Formula  Theory  Remark  Static k value
amorphous 71.8SiO2-19.9La2O3-8.3Al2O3 (mol%)  ML-r2SCAN meta-GGA  a learned potential made the glass  10
amorphous Nb48Ta46Ni6 oxide  ML-r2SCAN meta-GGA  a learned potential made the glass  21
amorphous Si0.73B0.15Ta0.12O0.524N0.974  ML-r2SCAN meta-GGA  a learned potential made the glass  8
amorphous Mo71La20Bi9 oxide  ML-r2SCAN meta-GGA  a learned potential made the glass  15